Surrogate-model predictions

surrogate HSE06 gives the Lu_Sc-Na_i complex in bixbyite Sc2O3 a binding energy (positive if they attract) (Lu_Sc(0) + Na_i(+1) → Lu_Sc–Na_i(+1)) of 0 eV.